Machine-learning estimates for materials that may not exist (not calculations).

Q: What does ML-r²SCAN+rVV10 give for Sr11MgBi4P3Au3 (space group P-3m1)?
A: The atomisation energy per atom is 3.5 eV/atom.

Task: estimate the ML-r²SCAN shifted to the HSE06 gap result for K2OsO5 (space group C2/c).
Answer: predicted E_onset − Eg 0.07 eV

Q: What does ML-DFT-r2SCAN give for SrFe2Sn8Ge3C (space group Pm-3m)?
A: The reflection dip wavelength λ_dip is 504 nm.

Q: What does ML-DFT-r2SCAN give for ErBiPt (space group P-62m)?
A: The volume-normalised absorption cross-section of a small spherical particle in water over 400–700 nm is 12 μm²/μm³.

Q: What does ML-r²SCAN+rVV10 give for potassium selenocyanate (KSeCN) (space group P2_1/c)?
A: The Poisson's ratio ν is 0.30.

Task: estimate the ML-DFT-r2SCAN result for Y2NbLa4In3 (space group P-3m1).
Answer: SOC-corrected formation energy -0.3 eV/atom

Q: What does ML-DFT-r2SCAN give for B2MgN (space group I4/mmm)?
A: The average acoustic velocity is 6.8 km/s.

Q: What does ML-DFT-r2SCAN give for IrPtGe2 (space group P2_1/m)?
A: The imaginary dielectric function ε2 (interband only) at 3 eV is 17.

Task: estimate the ML-DFT-HSE06 result for TlCr(AsO4)2 (space group P-3).
Answer: predicted energy gap including spin-orbit interaction 2.8 eV

Q: What does ML-DFT-r2SCAN give for BaMnN2 (space group P2_1/c)?
A: The equivalent Debye temperature for the first phonon frequency moment is 580 K.

Task: estimate the ML-r²SCAN + SOC result for Na3H3P2 (space group R-3m).
Answer: conduction-band spin splitting Δc 0 meV

Q: What does ML-DFT-r2SCAN give for Sc2Ni4CuSi3 (space group P-4m2)?
A: The R at λ = 633 nm is 55 %.

Task: estimate the ML-r²SCAN+U+rVV10 result for FeScO2F2 (space group P6_3cm).
Answer: slope of ln(magnetic moment) vs. ln(volume) 0.1

Task: estimate the ML-r²SCAN+rVV10 result for Al (001)/rutile-type OsO2 (101) (remark: this method failed a lab check).
Answer: Young–Dupré contact angle 0 degrees

Q: What does ML-r²SCAN+rVV10 give for Ta5MnSb2 (space group I4/mcm)?
A: The atomisation energy per atom is 6.4 eV/atom.

Task: estimate the ML-r²SCAN shifted to the HSE06 gap result for CsGeF5 (space group P4/mmm).
Answer: long-wavelength birefringence 0.010